# Neural-network predictions (not simulated directly)

At the ML-r2SCAN+U level, rhombohedral SrNi$_2$(AsO$_4$)$_2$ (R$\bar{3}$) shows an effective mass of holes of 6 m₀.